crystal & symmetry & method & result \\
\hline
Co$_{2}$Cu & #164 & ML-DFT (r2SCAN) & plasmonic quality factor −ε$_{1}$/ε$_{2}$ at 633 nm 0.57 \\
YPdSb & #194 & ML-DFT (r2SCAN) & cohesive energy with SOC 4.74 eV per atom \\